Cr5RhV2 [Amm2] was studied in ML-r2SCAN meta-GGA, where its plasma frequency equals 3.34 eV. Within ML-r2SCAN meta-GGA, AlB4Nb [P6/mmm] is found to have a plasma frequency of 4.97 eV.